Compound	Space group	System	Theory	Remark	Ionization potential [eV]
LaSnSbO6(0001)	P312	-	ML-r²SCAN	-	5.03
NaMnSb	Cm	(20-1) surface	ML-r²SCAN+rVV10	-	3.30
CaHo2Te2Se2(111)	P2/m	-	ML-r²SCAN+rVV10	4f levels left out	5.30
PtSnS4 (platinum tin sulfide)	P-3m1	(10-10) facet	ML-r²SCAN	-	6.14
Ca3SnTe4 (calcium tin telluride)	Cmmm	(021) facet	ML-r²SCAN	-	4.64
arsenic(III) telluride(100)	I-4	-	ML-r²SCAN+rVV10	-	4.98
BeZrSiO5	P21/c	(111) surface	ML-r²SCAN	-	7.18
RhO(HLaO2)2(001)	P4212	-	ML-r²SCAN+U+rVV10	-	4.07
KAu2Sc2TlO6	C2/m	(31-2) surface	ML-r²SCAN	-	4.87
ZnGa2Se4	R-3m	(0001) surface	ML-r²SCAN+rVV10	-	4.96
yttrium sesquioxide(111)	P42/mcm	-	ML-r²SCAN	-	5.66
Mg2OSe(001)	Pmmn	-	ML-r²SCAN	-	5.54
GaIn2O3F3	P-1	(001) surface	ML-r²SCAN	-	7.86
BaBe2As2	P-3m1	(01-14) surface	ML-r²SCAN+rVV10	-	3.42
NaBiSi4O10(001)	P4/ncc	-	ML-r²SCAN	-	5.52
Mg9Sc2BN9(100)	Cm	-	ML-r²SCAN	-	3.67
InPS3(010)	P21/c	-	ML-r²SCAN	-	6.00
BaCu2S2 (barium copper sulfide)	I41/amd	(100) facet	ML-r²SCAN+rVV10	-	4.31
CF3	P63mc	(10-10) surface	ML-r²SCAN	-	9.45
KDyCdSe3 (potassium dysprosium cadmium selenide)	P21/m	(100) facet	ML-r²SCAN	4f levels left out	4.01
NaLi2BO3(001)	Pmmn	-	ML-r²SCAN	-	4.33
Zn2AlF7	P-1	(010) surface	ML-r²SCAN	-	9.03
potassium hexafluororhodate(IV)	P-3m1	(11-23) facet	ML-r²SCAN	-	7.05
LaInSe2 (lanthanum indium selenide)	R-3m	(0001) facet	ML-r²SCAN	-	4.66